Ag$_{2}$Cu$_{2}$MoSe$_{8}$W (1 1 0) (I$\bar{4}$2m, no. 121) was studied in ML-r2SCAN, where its ionization energy equals 5.04 eV. Within ML-r2SCAN, NaLi2AgS2 (Ibam) is found to have a conduction-band effective mass of 0.37 m_0. Within ML-r2SCAN+U, MnGa2WO8 (Cmmm) is found to have a conduction-band effective mass of 0.98 m_0. a-SiO$_{2}$–ZnO–Ta$_{2}$O$_{5}$ (63.9 mol% SiO$_{2}$, 33 mol% ZnO, 3.1 mol% Ta$_{2}$O$_{5}$) was studied in ML-r2SCAN (remark: a learned potential made the glass), where its energy of formation (E$_{form}$) equals -2.67 eV atom⁻¹. Within ML-r2SCAN with HSE06 band edges, Hf vacancy in Zr3Hf7O20 (Cmmm) (remark: further charges may be stable) is found to have a trap level E$_{t}$ − E$_{v}$ (1+/0) of 0.91 eV. Within an ML model of the study of adsorption in HSE06 (starting from r2SCAN's structures), the (100) surface of ZrPt2Ga (Pnma) is found to have a HSE06 adsorption energy of H of -0.49 eV. Within ML-r2SCAN, AgCoS$_{2}$ (P6$_{3}$/mmc, no. 194) is found to have a predicted bandgap of 0.76 eV. Hf$_{2}$Nb$_{3}$Ru (1 0 0) (Cmmm, no. 65) was studied in ML-r2SCAN, where its E$_{vac}$ − E$_{F}$ equals 4.34 eV.